| Formula | Space group | System | Method | Remark | Result |
|---|---|---|---|---|---|
| W2MnB4 | Immm | (001) surface | ML-r2SCAN meta-GGA | - | electron work function 4.29 eV |
| AgSrTe3Y | Pnma, #62 | temperature: 300 | ML-r2SCAN meta-GGA | - | lattice contribution to the thermal conductivity at 300 K (directional average, single isotope per element, r2SCAN + BTE) 0.88 W/mK |
| amorphous Zn0.6Mg0.4O1 on GaAs | - | - | ML-r2SCAN with hybrid band edges | a learned potential made the glass; this method failed a lab check | CBM of Zn0.6Mg0.4O1 relative to GaAs 0.09 eV |
| CuHfPd6 | P4/mmm, #123 | neutral point defect V_Hf, Hf-rich growth conditions | ML-r2SCAN meta-GGA | - | formation energy 4.90 eV |
| H4KLiN2 | I-42m, #121 | - | an ML model of a calculation of effective masses (r2SCAN on HSE06's structure, without spin-orbit coupling) | - | avg. mh* 2.77 m_0 |
| As-Se-Ga-S-Si glass (29 at.% Se, 9 at.% Ga, 8 at.% S and 3 at.% Si, balance As) | - | - | ML-r2SCAN+D3 | a learned potential made the glass | predicted E_gap (excl. tail states) 1.51 eV |
| aluminum strontium lithium oxide glass (Al0.65Sr0.18Li0.17O1.24) | - | - | ML-r2SCAN with HSE06's shift | a learned potential made the glass; this method failed a lab check | predicted Tauc gap 5.36 eV |
| a-SiO2/a-HfO2 heterostructure with a ternary oxide interlayer of 50 cation% W and 50 cation% Te | - | - | ML-r2SCAN meta-GGA | a learned potential made the glass; this method failed a lab check; the HfO2 is largely crystalline | ΔVT -0.696 V |
| InMnScSe3 | P21/m, #11 | - | ML-HSE06 hybrid DFT | - | predicted electronic band gap 1.58 eV |
| Pt2Ru3Zr | P-3m1, #164 | - | ML-r2SCAN meta-GGA | - | predicted electronic band gap 0.00 eV |
| AlGaO3 | R-3, #148 | neutral point defect V_O, O-rich growth conditions | ML-r2SCAN meta-GGA | - | formation energy 5.98 eV |
| Cl5H2Mn2Na3 | Immm, #71 | - | ML-r2SCAN+rVV10 | - | me* 6.3 m_0 |
| AuTi2Zn3 | Fmmm, #69 | - | ML-r2SCAN meta-GGA | - | predicted electronic band gap 0.00 eV |
| As22Ba24NbSb3 | P21/c, #14 | - | ML-r2SCAN+rVV10 | - | mean linear CTE at 300 K 13.4 ppm/K |
| Al6Ni5O14 | Cmmm, #65 | Al and Ni on each other's sites, charge: 0 | ML-r2SCAN meta-GGA | - | antisite pair formation energy (nearby sites) 0.58 eV |
| InAgSnSe2S2 | Imma | Cr on In's site | ML-HSE06 hybrid DFT | further charges may be stable | (1+/0) thermodynamic transition level above the valence band edge 0.01 eV |
| Fd-3m Bi2Ru2O7(111) on Fd-3m C(100) | - | - | ML-r2SCAN+rVV10 with HSE06 band edges | this method failed a lab check | ΦBn 4.31 eV |
| INTh | P4/nmm, #129 | point defect Th_i, at the allowed chemical potentials that minimize its formation energy | ML-r2SCAN+rVV10 with HSE06 band edges | further charges may be stable | ΔHf (EF = E_VBM + Eg/2) 5.10 eV |
| Ba3Gd4O9 | P-1 | - | ML-r2SCAN meta-GGA | - | incompressibility 104 GPa |
| SrSnO3/KTa0.75Nb0.25O3 on PrScO3(001) | - | - | an ML model of a dielectric-dependent hybrid + spin-orbit coupling | this method failed a lab check | VBM of SrSnO3 relative to KTa0.75Nb0.25O3 -0.55 eV |
| Ba7O32ScW8 | P1, #1 | - | ML-DFT (PBEsol) | - | E_form -2.66 eV/atom |
| BeCdS2(124) surface | Pmm2, #25 | - | ML-r2SCAN meta-GGA | - | surface formation energy 0.46 J m⁻² |
| Cs2Mg5Na2O22Pb3Te6 | P-1, #2 | - | ML-r2SCAN meta-GGA | - | me* 1.26 m_0 |
| NiAsS | P213 | (100) surface | ML-r2SCAN meta-GGA | - | energy of hydrogen adsorption with the regularized-restored SCAN (r²SCAN) functional 0.02 eV |